Surrogate-model predictions for known or invented materials (not first-principles results):

FrCsGa3B3O10 (C2/m) by ML-r²SCAN → optical dielectric constant calculated with r2SCAN 2.6
Sc2Si2O7 (C2/m) by ML-r²SCAN → high-frequency relative permittivity 3.3
ZnSnN2 (Pna21) by ML-r²SCAN → optical dielectric constant calculated with r2SCAN 7.7
LiHgSbS4 (I-4) by ML-r²SCAN → optical dielectric constant calculated with r2SCAN 5.8
Li4BeAgBiF10 (C2/m) by ML-HSE06 → high-frequency relative permittivity 2.3
PbF4 (P21/c) by ML-HSE06 → high-frequency relative permittivity 2.7
TlIn(SeO4)2 (P-3m1) by ML-HSE06 → high-frequency relative permittivity 2.8
NaCu3O2 (R-3m) by ML-HSE06 → high-frequency relative permittivity 4.7
CsCdP (Cmcm) by ML-r²SCAN → high-frequency relative permittivity 6.1
NiO2 (P63/mmc) by ML-r²SCAN → high-frequency relative permittivity 10
Sc5Tl3SiO11 (Cm) by ML-r²SCAN → high-frequency relative permittivity 4.9
K8Na2TaAg14Sb7O32 (P21) by ML-HSE06 → high-frequency relative permittivity 3.8
Hg2Ti3O8 (Fmm2) by ML-r2SCAN and r2SCAN+rVV10 → high-frequency relative permittivity 6.1
CsLiBeTe2 (I-4m2) by ML-r²SCAN → optical dielectric constant calculated with r2SCAN 5.1
LaKO3 (Pbcm) by ML-HSE06 → high-frequency relative permittivity 3.2
CdInSbTe (Pmn21) by ML-r²SCAN → high-frequency relative permittivity 11